Learned estimates of DFT results for real and hypothetical materials:

When KSrPaB2O7 (No. 2) is calculated with ML-hybrid DFT (HSE06), the estimated band gap is 5.03 eV.
When AgAlP2S6 (No. 43) is calculated with ML-hybrid DFT (HSE06), the estimated band gap is 3.20 eV.